Machine-learning estimates, not calculations

Formula, Space group, Case, Method, Remark, Result
h-BN, "P6_3/mmc, hexagonal", complex of substitutional Ca on the B site and a K interstitial, ML-predicted DFT-HSE06, shallow levels aren't counted, E(1+/2+) - E_VBM 0.34 eV
α-Al2O3, -, complex of a Cu interstitial and a Cu interstitial, ML-estimated DFT-HSE06, shallow levels aren't counted, E(2-/0) - E_VBM 7.74 eV
monoclinic ZrO2, "P2_1/c, monoclinic", complex of substitutional Ga on the Zr site and substitutional Na on the Zr site, surrogate DFT-HSE06, shallow levels aren't counted, E(1-/0) - E_VBM 0.78 eV
wurtzite AlN, P63mc, Hf on Al's site next to Na on Al's site, estimated DFT-HSE06, shallow levels aren't counted, E(0/1+) - E_VBM 0.8 eV